Surrogate-model predictions

## YNi2(110)/MgAu(100) interface
ML-predicted r²SCAN+rVV10 results
W_sep: 2.87 J m⁻²

## Cu(100)/PrOCl(001) interface
ML-predicted r²SCAN+rVV10 results
remark: this method failed a lab check: work of separation
W_sep: 0.52 J m⁻²